Output of a DFT surrogate (not calculations):

According to ML-r2SCAN, Ca8Sr6Al (R-3, no. 148) has a heat of formation of 0.01 eV/atom.
At the ML-r2SCAN level, Ho9InSnB21Ir3 (Cmcm, no. 63) shows a heat of formation of -0.75 eV/atom.